{"formula": "Ba24Hf5ReO36", "sg": "Cmcm", "xc": "ML-DFT-r2SCAN", "shear modulus G [GPa]": 41}
{"formula": "AlSrO3", "sg": "C2221, orthorhombic", "xc": "ML-r2SCAN+U", "predicted band gap [eV]": 2.3}